Surrogate-model predictions

film of Fm-3m Mg2Ge(110) on Fd-3m C(110) by estimated r²SCAN+rVV10 => ideal work of separation (W_sep) 2.63 J/m²